* Rb2ZrSe3 [C2/c]: ML-r2SCAN and r2SCAN+rVV10 static dielectric constant 10
* Ag2CdGeSe4 [I-42m], Cd on Ag's site: ML-r2SCAN with HSE06 band edges (remark: further charges may be stable) transition level above valence band (+1/0) 0.8 eV
* Mn2Ga2S5 [P-3m1], F_{S} center: ML-r2SCAN+rVV10 with HSE06 band edges (remark: further charges may be stable) transition level above valence band (+1/0) 1.1 eV
* iridium [Fm-3m], isolated Cu solute atom: ML-r2SCAN heat of solution from its element 0.5 eV